Surrogate-model predictions

Cu$_2$WS$_4$(001) (I$\bar{4}$2m)/Y$_3$TaO$_7$(010) (C222$_1$) interface by ML-r2SCAN+rVV10 => work of separation per unit area 0.53 J m⁻²